Approximate values: calculated results with some random noise added.

Our approximate r²SCAN estimate of the binding energy of the complex for Zn_Al⁻ + Hᵢ⁻ ⇌ (Zn_Al-Hᵢ)²⁻ (energy released on pairing) for the (Zn_Al + Hᵢ) complex in α-alumina (R3̄c) is about -0.20 eV.
For a system consisting of the (Be_In + P_In) complex in indium phosphide (InP), the approximate r²SCAN (0/-) thermodynamic transition level above the valence band edge is 1.25 eV.
Density functional theory with approximate HSE06 puts the three-dimensional migration energy for Cr hopping between interstitial positions in zinc telluride (ZnTe) (charge state +1, unpaired electrons: 5) at 0.43 eV.
In this work, the work of separation W_sep for the Pd₃S(110)/YScO₃(100) interface (remark: this method failed a lab check: work of separation) at the approximate r2SCAN+rVV10 level is 1.45 J/m^2.
Note on a substitutional selenium impurity at the amorphous-Mo₀.₃₃Si₀.₆₇-on-Si contact (sample 1, atomic plane 1, Si site 1, first shell of 1 Mo and 4 Si): segregation energy E_seg from the bulk with approximate HSE06 with spin–orbit coupling is about -1.22 eV.
Applied to the (Mg_Si + Hᵢ) complex in 4H-silicon carbide, approximate HSE06 gives the binding energy of the complex for neutral defects (energy released on pairing) as about 3.78 eV.
Question: For the In–vacancy pair moving on the W sublattice in tungsten (W), what is the vacancy–solute binding energy (positive values indicate attraction) in approximate r²SCAN? Answer: about 0.72 eV.
For NiAl(110) on LaScO3(010) (orthorhombic perovskite structure) (remark: this method failed a lab check: a work of adhesion's change between two substrates), approximate r2SCAN+rVV10 gives the work of separation W_sep as 1.59 J/m^2.
Note that the approximate r²SCAN E_seg (relative to bulk Si₀.₅Ge₀.₅) for the Si₀.₅Ge₀.₅/Si(110) heterostructure with an interfacial Ge or Si atom replaced by P (incorporated dose: 1.19x10^14 at/cm2) (remark: the alloy is an ordered stand-in) is about -0.1 eV.
For the metastable (0/-) thermodynamic transition level below the conduction band edge of interstitial H in HfZrO4 (Pc, an ordered alloy), approximate HSE06 yields 2.55 eV.
For the Bi₂Te₂Se/GaS vdW heterojunction, the band offset CBM(top layer) − CBM(bottom layer) at the approximate r2SCAN+rVV10 with HSE06 band edges level of theory is about -1.6 eV.
According to approximate HSE06, the binding energy of the complex for neutral defects (energy released on pairing) for the (N_O + Cuᵢ) complex in alpha-alumina equals 6.04 eV.
As for the (C_Al + V_Al) complex in α-alumina (R3̄c) (remark: the host may rearrange around C_Al–v_Al(-7); C_Al–v_Al(-7) may not be converged), the metastable (6-/7-) thermodynamic transition level below the conduction band edge with approximate HSE06 comes out at about 0.9 eV.
Result for the (Mn_Ga + Nᵢ) complex in gallium nitride (GaN), approximate HSE06 level, binding energy of the complex for neutral defects (energy released on pairing): 2.33 eV.
For a system consisting of the LaOBr/BiI₃ vdW heterojunction, the approximate r2SCAN+rVV10 with HSE06 band edges band offset CBM(top layer) − CBM(bottom layer) is about 2.12 eV.
The approximate r2SCAN+rVV10 with HSE06 band edges prediction for the band offset VBM(bottom layer) − VBM(top layer) of the PtTeSe/PdS₂ vdW heterojunction (remark: this method failed a lab check: barrier for holes) is about -0.80 eV.
For the Re–vacancy pair moving on the Ti sublattice in hexagonal titanium (Ti) (P6₃/mmc, hcp), the approximate r²SCAN activation energy of the diffusion coefficient is about 2.7 eV.
